TaCoSi (tantalum cobalt silicide) (Pnma) | ML-r2SCAN | hydrostatic bulk modulus: 253 GPa
ordered Rb₂Te₀.₅S₀.₅ (P4/mmm) | ML-r2SCAN shifted to the HSE06 gap + SOC | refractive index at 589 nm (along c): 1.96
TiTaGaC (P-3m1) | ML-r2SCAN | states at Fermi level with spin-orbit coupling: 0.253 per eV per atom
film of Dy₂O₃(110) on SrO(100) | ML-r2SCAN+rVV10 | interface dipole: 0.63 eV
Nb₂Co₂B₄PdRu₁₀ (P4/mmm) | ML-r2SCAN | colour CIELAB (L*): 82.4
Sm3SbO7 (Cmcm) | ML-r2SCAN | electron polaron binding: 141 meV
K2AuAsS4 (P21/m) | ML-r2SCAN | r2SCAN gap without the coupling: 1.10 eV
intermetallic ScTi₄AlNi₆ (Cmmm) | ML-r2SCAN | interband ε2 (0.75 eV): 45.0